Rough figures, taken from calculations and perturbed at random.

We consider Be2Fe on top of ZnO(0001) (remark: this method failed its lab check), for which the approximate r²SCAN with HSE06 band edges hole barrier is 4.0 eV.
This section concerns the Y2O3/monolayer MoSe2 interface (remark: a learned potential made the glass; this method failed its lab check), whose hole barrier in approximate r²SCAN with hybrid band edges is about 0.44 eV.
The short answer is that the approximate r²SCAN+rVV10 with HSE06 band edges hole barrier for Pm-3m LaB6(111) on a Cm InGa3N4(010) [wurtzite (11-20)] substrate (remark: this method failed a lab check: a barrier's change between two metals on one substrate) is about 2.3 eV.
Note on P63/mmc Zr(0001) on a Pnma CaSc2O4(100) substrate (remark: this method failed a lab check: a barrier's change between two metals on one substrate): hole barrier with approximate r²SCAN+rVV10 with HSE06 band edges is 3.78 eV.
Applied to Pm-3m RuAl(111) on a R-3m Bi2Te3(0001) substrate (remark: this method failed a lab check: a barrier's change between two metals on one substrate), approximate r²SCAN+rVV10 with HSE06 band edges gives the hole barrier as about 0.4 eV.
The approximate r²SCAN with HSE06 band edges functional places the hole barrier for LaPd3 on top of diamond(111) (remark: this method failed its lab check) at 1.55 eV.
If you need the hole barrier for PtBi2 on top of 6H-SiC(0001) (remark: this method failed its lab check), approximate r²SCAN with HSE06 band edges gives about 1.38 eV.
The approximate r²SCAN with HSE06 band edges functional places the hole barrier for Hf5Si3 on top of c-BN(001) (remark: this method failed its lab check) at about 2.01 eV.
